## KSb₀.₂₅Ta₀.₇₅O₃/Na₀.₅K₀.₅SbO₃ grown on PbZr₀.₅Hf₀.₅O₃(001)
an ML model of a dielectric-dependent hybrid with spin–orbit coupling results
remark: this method failed a lab check
electron barrier from the first layer into the second: -2.24 eV

## LaInO₃/LaInO₃ grown on Y₀.₅Bi₀.₅Ga₀.₇₅Lu₀.₂₅O₃(001)
an ML model of a dielectric-dependent hybrid with spin–orbit coupling results
remark: this method failed a lab check
electron barrier from the first layer into the second: -0.04 eV

## Cu₂HgSiTe₄(110) [I-42m] with a LaOF(100) [P4/nmm] overlayer
ML-r²SCAN+rVV10 results
remark: this method failed a lab check
work of separation: 0.65 J/m²

## AlLiSiGeAs₄ in #7
ML-r2SCAN results
electronic permittivity: 9.9

## K(110) in contact with La₂SiO₅(100)
ML-r²SCAN+rVV10 results
remark: this method failed a lab check
work of separation: 0.53 J/m²

## 1L WSSe (Se side down) supported on ZrSiS
ML-r²SCAN+rVV10 results
unrelaxed work of separation: 0.30 J/m²

## Sn(100) in contact with Cu₂O(111)
ML-r²SCAN+rVV10 results
remark: this method failed a lab check
work of separation: 1.18 J/m²

## Sc₂TlCsS₄ in #187
ML-r2SCAN results
electronic permittivity: 6.38

## Ga₆Mg₄BaO₁₅ in #229
ML-r²SCAN+U results
remark: without LO-TO splitting
highest zone-center phonon frequency: 794 cm⁻¹

## Ga₄Tm₂SO₇ in #6
ML-r2SCAN results
electronic permittivity: 4.52

## BeSr₄Si₃B₂O₁₄ in #1
ML-HSE06 results
predicted band gap: 6.72 eV

## amorphous Sn72Ge14Zn10In4 oxide
ML-r²SCAN+rVV10 results
remark: a learned potential made the glass
density: 6.25 g/cm³